Estimates from a network trained on simulations for known or invented materials (not simulated directly):

Within ML-r2SCAN+rVV10 with HSE06 band edges, Fm-3m NaBr(100) on P42/mnm SnO2(101) is found to have a valence offset (film less substrate) of 0.53 eV.
Within ML-HSE06, tetragonal LuPO4 in I41md is found to have an electronic permittivity of 3.05.
Within ML-r²SCAN, Ba in Au at 800 K is found to have a free energy of segregation to grain boundaries of -1.58 eV.
Within ML-r2SCAN+rVV10, amorphous Zn58Te23Hf19 oxide (remark: a learned potential made the glass) is found to have a Young's modulus of 82 GPa.
Within ML-r2SCAN+rVV10, the (10-10) surface of WFeB4 in P-6m2 is found to have a surface energy of 3.09 J/m².
Fe3Si(111) on MgTe(11-20) was studied in ML-r2SCAN+rVV10 with HSE06 band edges (remark: this method failed a lab check), where its electron barrier equals 1.33 eV.
rhombohedral Cd4HgS5 in R3m was studied in ML-r²SCAN, where its shear modulus equals 16.2 GPa.
Within ML-r²SCAN, triclinic VMg3BaS5 in P-1 is found to have an estimated band gap of 1.34 eV.
Within ML-r2SCAN+rVV10, Ba3As2O8(0001) with a MgO2H2(0001) overlayer (remark: this method failed a lab check) is found to have a work of separation of 0.63 J/m².
the Ru(0001)–1L-InSe interface was studied in ML-r2SCAN+rVV10 with HSE06 band edges (remark: this method failed a lab check), where its electron barrier equals 0.46 eV.
PbGe12Si11O48 in P1 was studied in ML-r2SCAN and HSE06, where its electronic permittivity equals 2.56.
Ir and Rh on each other's sites in Rh5Ir2 in C2/c (charge: 0) was studied in ML-r²SCAN, where its energy to exchange two nearby atoms equals 0.05 eV.